All values below are estimates from a machine-learned model of what the named method would give, not calculations or measurements. Some random noise has been added.

For a system consisting of a complex of substitutional Si on the Se site and one Zr atom adsorbed on the sheet at nearest-neighbour separation in monolayer MoSe2, the surrogate HSE06 association energy (energy released on pairing, with all species neutral) is about 1.03 eV.
The table lists the surrogate r2SCAN best-site segregation energy for a substitutional Mg atom placed at the amorphous Sc0.6La0.4O1.5-on-Si(001) interface (remark: an idealized interface; a learned potential made the glass) as -1.3 eV.
The work of separation (relaxed, with the impurity staying on whichever surface gives the lower energy) for the Rh(001)/tetragonal zirconia-type HfO2(101) junction incorporating an amount of O equivalent to 2/3 ML (remark: this method failed a lab check: a work of adhesion's change between two substrates), according to surrogate r2SCAN+rVV10, is 1.2 J/m².
The surrogate r2SCAN data give the relaxed work of separation for an interface holding an amount of O equivalent to 3/4 ML between Sn(100) and B-ended ZrB2(0001) (aluminium diboride structure) (remark: not checked against measurements) as 0.5 J/m2.
For B substituting for Te next to W on the Te sublattice in monolayer MoTe2, the surrogate HSE06 neutral complex binding energy is 0.72 eV.
